Estimates, from a fitted model

Table. ML-estimated volume per atom [Å³ per atom].
Cu5Th (space group P6/mmm) = 15.37
K2ThIr2Br12 = 31.5
NpKSe2O8 (space group P21/c) = 15.38
K5ThCl9 = 31.7
CrUCsS6 = 26.3
Al2SnTh = 23.1
RbEuTh2O6 = 16.51
ThCr2SeO9 = 13.31
U2BaCs2O8 = 18.78
Er2U3Cu3P2S20 = 22.6
Sr2UP2Se10 = 28.0
UZn0.5Mn0.5O4 = 12.67
NpLiCO5 = 12.97